Neither calculated nor measured, every value below is a machine-learned model's estimate of what the named method would find. Some random noise has been added.

Based on ML-HSE06, the binding energy (cost of moving the two defects far apart, all species neutral) for the nearest-neighbour configuration of a single Li atom replacing Cd and the F-on-Te substitution in CdTe (F-43m) is estimated at about 1.90 eV.
The stepwise interstitial binding energy for an extra Na atom between lattice sites added to the B4V cluster in silicon (remark: all defects neutral), according to ML-HSE06, is about 3.6 eV.
The ML-HSE06 value of the total cluster binding energy for a dopant-vacancy complex of composition Al2Mg2V in silicon (remark: all defects neutral) is about 5.8 eV.
If ML-r2SCAN+rVV10 is used for a film of Pt3Sn(111) on thortveitite-type Y2Si2O7(110) with Cr at 2.5 atoms per nm² at the interface (remark: this method failed a lab check: a work of adhesion's change between two substrates), the resulting impurity-modified work of separation is about 1.6 J/m².
Evaluating the solute segregation energy (energy with the dopant at its preferred interface site less that with it in the semiconductor) for the Zn_Si substitutional defect sitting between the Gd film and the Si(001) surface (remark: an idealized interface) with ML-r2SCAN gives -1.5 eV.
ML-r2SCAN predicts the segregation energy (dopant energy at the best interface site minus that inside the semiconductor) for a single Mg atom replacing Si at the plane of contact between Mo3Si and Si(111) (remark: an idealized interface) to be -2.9 eV.
Checked the ML-r2SCAN+rVV10 interfacial work of separation for a film of Tl(0001) on PtCoO2(11-20) (delafossite structure) with 1.38 ML of O at the interface (remark: this method has passed no lab check, and failed one on pairs that react) and got about 1.5 J/m².
System: an interface between ZrGe and Ge(001) containing interstitial Sc (remark: an idealized interface); functional: ML-r2SCAN; segregation energy: -2.0 eV.
Checked the ML-r2SCAN+rVV10 work of separation (relaxed separated slabs minus the joined interface, per unit area, with the impurity on its preferred side) for the Sn(100)/ZrSiO4(101) (zircon structure) boundary decorated with S at 0.70 monolayer coverage (remark: this method failed a lab check: a work of adhesion's change between two substrates) and got 0.90 J/m².
For a system consisting of a complex of H at a site normally held by F and an extra Mn atom between lattice sites at nearest-neighbour separation in CaF2 (Fm-3m), the ML-HSE06 binding energy (separated minus paired, all defects neutral) is 4.5 eV.
Entry for the Pt(111)/spinel-type MgAl2O4(001) interface with Cl at a dose of 8.4e14 cm^-2 (remark: this method failed a lab check: a work of adhesion's change between two substrates): ML-r2SCAN+rVV10 work of separation after relaxation = 0.4 J/m².
Our ML-HSE06 estimate of the interstitial-to-cluster binding energy for the Na interstitial trapped by a vacancy decorated with four S on adjacent substitutional sites in silicon (remark: all defects neutral) is 2.2 eV.
Based on ML-r2SCAN, the best-site segregation energy for Ge on the Si sublattice at the Si(001) face beneath a layer of TaRh3 (remark: an idealized interface) is estimated at 0.11 eV.
Method: ML-HSE06; property: binding energy (neutral pair relative to its separate neutral parts, positive if bound); structure: the nearest-neighbour pair of one Sb atom in place of a host Cd atom and an extra Mn atom between lattice sites in zinc-blende CdTe; value: 2.1 eV.
